Surrogate-model predictions

formula & system & theory & remark & trap level E_t − E_v (1-/2-) [eV] \\
\hline
m-HfO2 & Zr_Hf-Ag_Hf associate & ML-estimated HSE06 & shallow levels aren't counted & 1.73 \\